Learned estimates of DFT results (not calculations):

ML-HSE06 gives LiAg15Fe16Te24S8 (P1) an estimated VBM–CBM gap of 0.94 eV. ML-HSE06 + SOC gives the junction between MgS0.4375Se0.4375Te0.125 and InGaP (31.25% In) grown on InP(001) (remark: this method failed a lab check) a valence band discontinuity ΔE_v (positive if higher in the first layer) of -1.20 eV. ML-r2SCAN predicts that Cu5Zr4Se12 (C2/m) has an estimated VBM–CBM gap of 0.00 eV. ML-r2SCAN+rVV10 gives Na8ZrP4 (Fd-3m) (at 300 kelvin) a κ_L (isotopically pure) of 1.70 W/m·K. ML-r2SCAN and r2SCAN+rVV10 predicts that Rb3BaTe2S2F11 (C2/c) has a low-frequency dielectric constant of 8.0. ML-r2SCAN gives BaSi6 on a Si(111) substrate, with interfacial As an areal energy density of the interface of -0.21 J/m^2. ML-PBEsol gives YCoP2 (P4/nmm) an electrical resistivity at 300 K of 26.7 μΩ-cm. ML-r2SCAN+rVV10 gives a (111) slab of Li4Ga2Bi2C7 (Pmm2) a γ_surf of 0.75 J/m^2.